Surrogate-model predictions

Pnnm FeAs2(001) on Pmn21 Cu2MgSiSe4(010) was studied in estimated r²SCAN+rVV10, where its work per unit area to separate the interface into two free surfaces equals 0.84 J/m².
Within estimated r²SCAN+rVV10, the Ta2O5 (100)–Sr (001) interface (remark: this method failed a lab check: a work of adhesion's change between two substrates) is found to have a reversible work per unit area to separate the interface into two free surfaces of 1.28 J/m².
Within estimated r²SCAN+rVV10, I4/mmm WSi2(101) on R32 Ni3S2(10-11) is found to have a work per unit area to separate the interface into two free surfaces of 1.91 J/m².
the TaN (10-11) [P-62m]/CoPt (001) [P4/mmm] interface was studied in estimated r²SCAN+rVV10, where its work per unit area to separate the interface into two free surfaces equals 3.88 J/m².
the In (101) [I4/mmm]/CuAlO2 (11-20) [R-3m] interface was studied in estimated r²SCAN+rVV10 (remark: this method failed a lab check: work of separation), where its work per unit area to separate the interface into two free surfaces equals 0.76 J/m².
P6222 TaGe2(0001) on R-3m RbHoSe2(0001) was studied in estimated r²SCAN+rVV10 (remark: this method failed a lab check: work of separation), where its work per unit area to separate the interface into two free surfaces equals 0.33 J/m².
the V3B4 (110) [Immm]/Ti (10-10) [P63/mmc] interface was studied in estimated r²SCAN+rVV10, where its work per unit area to separate the interface into two free surfaces equals 4.91 J/m².
Within estimated r²SCAN+rVV10, Pm-3n Nb3Te(111) on Fm-3m CaF2(111) (remark: this method failed a lab check: work of separation) is found to have a work per unit area to separate the interface into two free surfaces of 0.94 J/m².
Within estimated r²SCAN+rVV10, the IrGe (011) [Pnma]/LaZn5 (10-10) [P6/mmm] interface is found to have a work per unit area to separate the interface into two free surfaces of 3.03 J/m².
F-43m ScNiBi(110) on Cmcm CaPtO3(110) was studied in estimated r²SCAN+rVV10, where its work per unit area to separate the interface into two free surfaces equals 3.82 J/m².
Within estimated r²SCAN+rVV10, the NdAlO3 (01-12) [R-3c]/La2Sn2O7 (100) [Fd-3m] interface is found to have a work per unit area to separate the interface into two free surfaces of 3.17 J/m².
the LaPO4 (001)–Mg (0001) interface was studied in estimated r²SCAN+rVV10 (remark: this method failed a lab check: a work of adhesion's change between two substrates), where its reversible work per unit area to separate the interface into two free surfaces equals 0.65 J/m².
Within estimated r²SCAN+rVV10, the Pd4S (100) [P-421c]/TiAl3 (112) [I4/mmm] interface is found to have a work per unit area to separate the interface into two free surfaces of 4.45 J/m².
Within estimated r²SCAN+rVV10, the ZnO2H2 (001) [P212121]/MgTe2 (100) [Pa-3] interface is found to have a work per unit area to separate the interface into two free surfaces of 1.22 J/m².
the BaMg2As2 (0001) [P-3m1]/Si3N4 (0001) [P63/m] interface was studied in estimated r²SCAN+rVV10, where its work per unit area to separate the interface into two free surfaces equals 2.5 J/m².
Within estimated r²SCAN+rVV10, the Ta2Ni (110) [I4/mcm]/Hf2Si (101) [I4/mcm] interface is found to have a work per unit area to separate the interface into two free surfaces of 4.56 J/m².
Within estimated r²SCAN+rVV10, the HfIr3 (100) [Pm-3m]/VNi3 (001) [I4/mmm] interface is found to have a work per unit area to separate the interface into two free surfaces of 6.3 J/m².
Within estimated r²SCAN+rVV10, the Al (110) [Fm-3m]/YSi (010) [Cmcm] interface is found to have a work per unit area to separate the interface into two free surfaces of 2.08 J/m².
Within estimated r²SCAN+rVV10, the Nb3Au (110) [Pm-3n]/FeAl6 (100) [Cmcm] interface is found to have a work per unit area to separate the interface into two free surfaces of 3.96 J/m².
Fm-3m InTe(100) on I-43d Cu15Si4(100) was studied in estimated r²SCAN+rVV10, where its work per unit area to separate the interface into two free surfaces equals 1.3 J/m².
Within estimated r²SCAN+rVV10, the CdTe (110) [F-43m]/CdF2 (110) [Fm-3m] interface is found to have a work per unit area to separate the interface into two free surfaces of 0.59 J/m².
Within estimated r²SCAN+rVV10, P63/mmc WS2(0001) on Cmce KO(111) is found to have a work per unit area to separate the interface into two free surfaces of 0.3 J/m².
the LaS (100) [Fm-3m]/KZnF3 (100) [Pm-3m] interface was studied in estimated r²SCAN+rVV10 (remark: this method failed a lab check: work of separation), where its work per unit area to separate the interface into two free surfaces equals 1.29 J/m².
P6222 NbSi2(10-10) on Cmcm Nb2B3(010) was studied in estimated r²SCAN+rVV10, where its work per unit area to separate the interface into two free surfaces equals 4.02 J/m².